| crystal | space group | case | theory | remark | result |
|---|---|---|---|---|---|
| Zn5O6 | P4mm | - | ML-r²SCAN | - | average linear thermal expansivity at room temperature 3.5 10⁻⁶/K |
| Au2MgCa(01-15) surface | R-3m | - | ML-r²SCAN | - | surface energy γ 0.78 J/m^2 |
| δ-NbN(100) contact to cubic lithium sulfide (111) | - | - | ML-r2SCAN+rVV10 with HSE06 band edges | this method failed a lab check | n-type barrier height 1.38 eV |
| LiIrS2O8 | C2/m | - | ML-HSE | - | estimated energy band gap 3.81 eV |
| RhNbGe(100) surface | F-43m | from the bulk band edges | ML-r²SCAN | - | IP 4.57 eV |
| Ag4KS3(111) surface | P4/mmm | - | ML-r²SCAN | - | E_vac − EF 4.73 eV |
| MgTe2Si4O12 | Pnma | - | ML-HSE | - | estimated energy band gap 4.84 eV |
| germanium(IV) sulfide (GeS2) | I-42d | Cl on the S site | ML-HSE | further charges may be stable | (+/0) defect level above the top of the valence band 2.15 eV |